Estimates, from a fitted model

Columns: ML-estimated E_g [electron-volts]; ML-estimated formation enthalpy [eV/atom]
CuIn3O5, 2.1 -1.66
Ba3Mo2O9, 3.4 -2.77
CaHgTe2, 1.2 -0.95
GeHgMgSe4, 1.9 -0.63
CaNbO2Sb, 0.73 -2.26
Pb0.94Sr0.06S, 0.63 -0.59
MoNiS4 (space group P2/c, No. 13), 0.60 -0.55
BiClEuO4Sb, 2.2 -2.11
La3N3Se2Ti, 1.4 -1.95
I3Sc (space group R-3, No. 148), 2.7 -1.40
Bi3F10Na, 4.6 -2.48
S6Sr2TaTb, 1.6 -1.97
CaNa6Se4, 2.8 -1.40
CaFeSe0.94S0.06O, 1.8 -1.86
Zr0.3Ta1.7N3.03O0.12, 1.6 -1.26
Na2O2Pd, 1.7 -1.30
ErP2, 0.80 -1.15
Ga4SnGeS9, 2.8 -0.75
Mn0.35Zn0.65SiN2, 3.9 -1.02
In0.9Ga0.1Se0.99, 1.3 -0.61
Ag9Au4K4Te12, 0.55 -0.35
Ag4Ce3Rb3Te8, 1.3 -1.12
CdCuFSe, 1.9 -1.13
Cu0.55Ag0.384Na0.016InTe2 (space group I-42d, No. 122), 0.9 -0.31
Nd0.98Fe0.8La0.2O3 (space group Pnma, No. 62), 2.2 -2.97
CdTeBi0.0001Sb0.0099, 1.5 -0.50
Sm0.1CuSb0.9N2, 1.2 0.22
In0.64Ga0.36NO0.052, 1.6 -0.35
Y4N3Cl3O12, 4.1 -2.00
CsTaCr0.04W0.96O6, 3.4 -2.61
Eu2.1Sr0.9Bi4O9, 1.7 -2.14
Nd2HfS4.9O0.1, 1.6 -2.20